Estimates, from a fitted model

# ML-estimated band gap [electron-volts]
Ba$_{1.4654}$Mg$_{0.2586}$H$_{2.447}$Cl = 3.37
AgSb$_{0.97}$Er$_{0.03}$Se$_2$ = 0.73
Cd0.22Ga0.8Sb0.78Te0.2 = 0.77
La$_{0.98}$Ce$_{0.02}$P$_3$O$_9$ = 7.99
HgNa$_2$SiTe$_4$ = 1.18
Sc$_2$Te$_{0.9}$W$_{2.1}$O$_9$ = 2.25
LiRb₂BiCl₆ = 3.33
Zr(CoO2)2 = 2.78
Cs$_2$Zn$_6$S$_{0.7}$Se$_{6.3}$ = 2.71
FeAg$_{0.6}$Li$_{0.4}$O$_2$ = 1.84
Yb$_{0.6}$Tl$_{0.4}$Se (Fm$\bar{3}$m) = 1.29
AlSbTeZn = 1.95
Ga$_{1.84}$Al$_{0.16}$CuS$_{3.5}$ = 2.46
Cl$_3$Lu$_3$O$_6$W (P6$_3$/m) = 3.63
ZnIn$_2$Se$_{3.5}$Te$_{0.5}$ (I$\bar{4}$2m) = 1.70
B$_3$BiSe$_{12}$Sr$_6$ = 1.89
AgK$_2$O$_4$V = 2.84
BiCdO$_3$Rb = 2.61
AgGdGeSe$_4$ = 1.76
Mn$_2$O$_{11}$Ta$_4$ = 2.73
Li$_2$Cd$_{0.97}$Zn$_{0.03}$SnS$_4$ (Pmn2$_1$) = 2.93
B$_{5.6}$In$_{0.4}$As = 2.99
AgCeP$_2$S$_6$ = 2.15
ZrPdSe4 = 0.73
As$_{0.43}$P$_{0.57}$ = 0.23
Ge$_2$La$_2$SeTe$_4$ = 0.57
Si$_{0.707}$Ge$_{0.303}$Al$_{0.01}$Ga$_{0.01}$Te = 1.06
KAl$_{0.7}$Ga$_{0.3}$Se$_2$ = 2.99
Zn0.2Hg0.8S = 1.10
O6Pr2Se = 4.24
ZrS$_{1.9}$Te$_{0.1}$ = 1.39
Na$_{0.96}$Rh$_{1.04}$Ti$_{0.96}$O$_4$ = 1.70